According to ML-r2SCAN+rVV10, KMgF$_3$(110) (Pm-3m) grown on GdGaO$_3$(001) (Pnma) (remark: this method failed a lab check) has a separation work of 2.24 J/m². At the ML-r2SCAN and r2SCAN+rVV10 level, AlCuGeTe$_4$ [No. 82] shows a static dielectric constant κ of 13.7. According to ML-r²SCAN, Cs15KRb2CdF18 [R3m, no. 160] (remark: without LO-TO splitting) has a maximum zone-center phonon frequency (no LO-TO splitting) of 284 cm-1. At the ML-HSE06 on a learned potential's paths level, Ir diffusing interstitially in CaIr$_4$Ti$_2$ [No. 63] (ion charge: -2, path: the easiest) shows an E$_{mig}$ of 0.83 eV.